formula  space group  case  theory  remark  result
glassy Si₀.₆₆Ta₀.₁₈Mg₀.₁₆OxNy (N/(N+O) = 0.23)  -  -  ML-DFT (r2SCAN)  a learned potential made the glass  energy of formation per atom -2.42 eV/atom
film of lutetium(0001) [P6₃/mmc] on barium hexafluorotitanate (11-20) [R-3m]  -  -  ML-r2SCAN+rVV10  this method failed a lab check  interfacial work of separation 1.89 J/m2
AcBiTiO₅  Ama2  -  ML-DFT (r2SCAN)  -  ε_s 33.6
NbZn3 on Ge(110)  -  -  ML-DFT (r2SCAN)  -  specific interfacial energy 0.95 J/m2
P42/mnm GeO2(110) on R-3 ZnPtF6(01-12)  -  -  ML-r2SCAN+rVV10 with HSE06 band edges  -  valence band offset ΔE_v (positive if lower in the substrate) 0.35 eV
glassy Sr₀.₄₈Al₀.₄₃Si₀.₀₉O₁.₃₀₅  -  -  ML-r2SCAN+rVV10  a learned potential made the glass  density ρ 3.72 g cm⁻³
Co₁₀Zr₃O₁₆  R-3m  V_{O}⁰, O-rich  ML-DFT (r2SCAN)  -  energy of formation 4.56 eV
Ba₂SnO₃  Pnma  Ba–Sn antisite pair, charge: 0  ML-r2SCAN+U  -  energy required to interchange two atoms on nearby lattice sites 2.11 eV